Estimates, from a fitted model

Table. ML-estimated highest zone-centre phonon frequency [cm^-1].
AlCr₄Se₈Rh | 370
KCuSi2 (P4/mmm) | 590
AlRbH₄ | 1800
RhCuP₂S₆ | 590
Mg₂Ga₀.₆₅₈₆Cu₀.₂₃₁₄ | 290
CaSnSi₃O₉ | 1100
CuFe₂S₄ (Fd3̄m) | 380
GaK₅Ge₂ | 250
Ta₄Ca₆SiO₁₈ | 1000
K₂Re₀.₉₅Mn₀.₀₅H₉ | 2000
NiNaCl₃ | 330
Nd₂Si₂S₇ (Fd3̄m) | 570
K₁₁O₃ | 250
CeInSnS5 | 340
LaPS₄ | 580
CdBaBr₄ | 180
Al0.35Ga1.65O3 (R-3c) | 750
Fe₂La₃Sb₃O₁₄ | 770
FeAs₁.₈₉Rh₀.₁₁O₄ | 810
Ba0.3Sr0.7Tl3 | 130
VAl₁.₈Sn₀.₂ | 420
Ba₀.₄₄₃₂Pb₀.₁₄₇₇Cd₀.₂₇₇Mn₀.₁₃₂F₂ | 450
Tl₂SiBr₆ | 400
FeYPO (P4/nmm) | 550